A fitted model's guesses for possibly hypothetical materials (not first-principles results)

With ML-r2SCAN with hybrid band edges, we obtain for amorphous Ga2S3 on InGaAs2 (remark: a learned potential made the glass; this method failed a lab check) a ΔE_c (insulator minus the semiconductor) of 2.0 eV. With ML-r2SCAN with hybrid band edges, we obtain for amorphous Ho0.6Hf0.4O1.7 on 4H-SiC (remark: a learned potential made the glass; this method failed a lab check; 4f levels left out) a ΔE_c (insulator minus the semiconductor) of 0.3 eV. Calculations on an a-SiO1.22N0.52 gate dielectric on InP with ML-r2SCAN with hybrid band edges (remark: a learned potential made the glass; this method failed a lab check) yield a ΔE_c (insulator minus the semiconductor) of 3.9 eV. With ML-r2SCAN with hybrid band edges, we obtain for amorphous Ga0.6Ge0.4O1.7 on monolayer WSe2 (remark: a learned potential made the glass; this method failed a lab check) a ΔE_c (insulator minus the semiconductor) of -0.6 eV. Calculations on an a-Dy2O3 gate dielectric on AlGaAs2 with ML-r2SCAN with hybrid band edges (remark: a learned potential made the glass; this method failed a lab check; 4f levels left out) yield a ΔE_c (insulator minus the semiconductor) of 1.0 eV. Calculations on an a-Ti0.9Zn0.1O1.9 gate dielectric on Ga2AsSb with ML-r2SCAN with hybrid band edges (remark: a learned potential made the glass; this method failed a lab check) yield a ΔE_c (insulator minus the semiconductor) of 1.1 eV. With ML-r2SCAN with hybrid band edges, we obtain for an a-Tm0.7Al0.3S0.91N0.39 gate dielectric on SiGe3 (remark: a learned potential made the glass; this method failed a lab check; 4f levels left out) a ΔE_c (insulator minus the semiconductor) of 1.6 eV. Calculations on amorphous Ho0.9Zr0.1Te1.55 on 4H-SiC with ML-r2SCAN with hybrid band edges (remark: a learned potential made the glass; this method failed a lab check; 4f levels left out) yield a ΔE_c (insulator minus the semiconductor) of 0.2 eV.